Estimated by a model fitted to DFT

We ran estimated HSE06 on Mg on the Hf site neighboring Be on the Hf site in monoclinic HfO2 in #14 and found that its pairing energy ((Be_Hf–Mg_Hf)⁰ formed from Be_Hf⁰ + Mg_Hf⁰, isolated defects minus complex) is 1.46 eV.
We ran surrogate r2SCAN on interstitial Ta (Ta_i) diffusion in Se1 Zn1 (q = +1) and found that its migration barrier is 1.29 eV.
We ran ML-predicted HSE06 on Mn at an interstitial site neighboring H at an interstitial site in Ga1 P1 and found that its pairing energy ((H_i–Mn_i)⁻¹ formed from H_i⁻¹ + Mn_i⁰, isolated defects minus complex) is 0.74 eV.
We ran surrogate HSE06 on Lu on Al's site next to Nb on Al's site in alpha-Al2O3 in R-3c and found that its pairing energy ((Lu_Al–Nb_Al)⁺¹ formed from Lu_Al⁰ + Nb_Al⁺¹, isolated defects minus complex) is 0.19 eV.
When H at an interstitial site neighboring Cr at an interstitial site in wurtzite BeO in #186 is calculated with ML-estimated HSE06, the pairing energy ((Cr_i–H_i)⁺⁴ formed from Cr_i⁺³ + H_i⁺¹, isolated defects minus complex) is -1.9 eV.
We ran ML-predicted HSE06 on Au on the Si site neighboring Al on the Si site in 4H-SiC in #186 and found that its pairing energy ((Al_Si–Au_Si)⁻³ formed from Al_Si⁻¹ + Au_Si⁻², isolated defects minus complex) is -0.67 eV.
When Co at an interstitial site neighboring Y on the Mo site in 2H-MoS2 is calculated with surrogate HSE06, the pairing energy ((Y_Mo–Co_i)⁻¹ formed from Y_Mo⁻² + Co_i⁺¹, isolated defects minus complex) is 1.04 eV.
We ran estimated HSE06 on Sn on the In site neighboring Li on the In site in bixbyite In2O3 in #206 and found that its pairing energy ((Li_In–Sn_In)⁰ formed from Li_In⁻¹ + Sn_In⁺¹, isolated defects minus complex) is 0.57 eV.
We ran ML-HSE06 on Zn on the Y site neighboring Lu on the Y site in bixbyite Y2O3 and found that its pairing energy ((Lu_Y–Zn_Y)⁻³ formed from Lu_Y⁰ + Zn_Y⁻³, isolated defects minus complex) is 0.16 eV.
When vanadium at an interstitial site neighboring a substitutional Cl atom in Ge is calculated with ML-predicted HSE06, the pairing energy (Fermi energy at the conduction band edge, isolated defects minus complex) is 1.88 eV.
We ran surrogate HSE06 on F at an interstitial site neighboring a vacancy on the N sublattice in Ga1 N1 and found that its pairing energy ((V_N–F_i)⁰ formed from V_N⁺¹ + F_i⁻¹, isolated defects minus complex) is 1.72 eV.
We ran ML-predicted HSE06 on a vacancy on the Zn sublattice neighboring In on the Zn site in Te1 Zn1 and found that its pairing energy (Fermi energy at mid-gap, isolated defects minus complex) is 0.72 eV.
We ran estimated HSE06 on Sr on the Ga site neighboring N on the O site in Ga1 In1 O4 Zn1 in #10 (long-range-ordered alloy) (remark: shallow levels aren't counted) and found that its transition level ε(+4/+3) measured from the VBM is 0.9 eV.
We ran ML-HSE06 on Hf on the Al site neighboring Cl on the N site in Al1 N1 and found that its pairing energy ((Cl_N–Hf_Al)⁺¹ formed from Cl_N⁰ + Hf_Al⁺¹, isolated defects minus complex) is 1.27 eV.
When As on Si's site next to Pd on Si's site in diamond cubic Si in Fd-3m is calculated with estimated HSE06, the pairing energy (Fermi energy at the conduction band edge, isolated defects minus complex) is 0.89 eV.
We ran surrogate HSE06 on Fe on the Zn site neighboring B on the Zn site in O1 Zn1 and found that its pairing energy ((B_Zn–Fe_Zn)⁺² formed from B_Zn⁺¹ + Fe_Zn⁺¹, isolated defects minus complex) is -0.29 eV.
When Hf on the Zr site neighboring Ca on the Zr site in monoclinic ZrO2 is calculated with surrogate HSE06 (remark: shallow levels aren't counted), the transition level ε(0/−2) measured from the VBM is 1.26 eV.
When vanadium at an interstitial site neighboring Ni at an interstitial site in N2 O1 Si2 in #36 is calculated with surrogate HSE06, the pairing energy (neutral pair from neutral constituents, isolated defects minus complex) is 0.97 eV.
We ran ML-HSE06 on a vacancy of N next to interstitial Cr in beta-Si3N4 in P63/m and found that its pairing energy ((V_N–Cr_i)⁻¹ formed from V_N⁻¹ + Cr_i⁰, isolated defects minus complex) is 3.47 eV.
We ran surrogate HSE06 on the Sc–vacancy pair in diamond (C) and found that its pairing energy ((Sc_C–V_C)⁻³ formed from Sc_C⁻¹ + V_C⁻², isolated defects minus complex) is 7.88 eV.
We ran ML-predicted HSE06 on Ta on the Hf site neighboring Be on the Zr site in Hf1 O4 Zr1 in #7 (long-range-ordered alloy) and found that its pairing energy (neutral pair from neutral constituents, isolated defects minus complex) is 3.92 eV.
When Be at an interstitial site neighboring Sr on the Si site in alpha-quartz SiO2 in #154 is calculated with ML-estimated HSE06 (remark: shallow levels aren't counted), the transition level ε(0/−1) measured from the VBM is 6.35 eV.
When Fe at an interstitial site neighboring Mn on the B site in c-BAs is calculated with ML-predicted HSE06, the pairing energy (neutral pair from neutral constituents, isolated defects minus complex) is 0.47 eV.
We ran ML-HSE06 on Zr on the Ti site neighboring La on the Ti site in anatase TiO2 (remark: shallow levels aren't counted) and found that its transition level ε(0/−1) measured from the VBM is 1.04 eV.